Surrogate-model predictions

We ran ML-estimated r2SCAN+rVV10 on cubic Ca (111) with a tetragonal Ta$_{2}$Si (211) overlayer and found that its work of separation (WoS) is 2.23 J m-2. When fcc Pt (111) with a cubic LaMg (111) overlayer is calculated with ML-estimated r2SCAN+rVV10, the work of separation (WoS) is 4.18 J m-2. We ran ML-estimated r2SCAN+rVV10 on cubic YZn (100) with a cubic Fe (100) overlayer and found that its work of separation (WoS) is 3.22 J m-2. When loellingite FeAs$_{2}$ (010) with a bcc K (110) overlayer is calculated with ML-estimated r2SCAN+rVV10 (remark: this method failed a lab check: work of separation), the work of separation (WoS) is 1.07 J m-2. When hexagonal LiO (10$\bar{1}$0) with a CrB-type TaB (010) overlayer is calculated with ML-estimated r2SCAN+rVV10 (remark: this method failed a lab check: work of separation), the work of separation (WoS) is 5.62 J m-2. We ran ML-estimated r2SCAN+rVV10 on monoclinic ZnSiO$_{3}$ (100) with a cubic YIr$_{2}$ (111) overlayer (remark: this method failed a lab check: work of separation) and found that its work of separation (WoS) is 3.26 J m-2. We ran ML-estimated r2SCAN+rVV10 on cubic MgSe (100) with a trigonal CaI$_{2}$ (0001) overlayer and found that its work of separation (WoS) is 0.21 J m-2. When tetragonal SnO2(100) on a monoclinic PrCuS2(001) substrate is calculated with ML-estimated r2SCAN+rVV10, the work of separation (WoS) is 1.03 J m-2.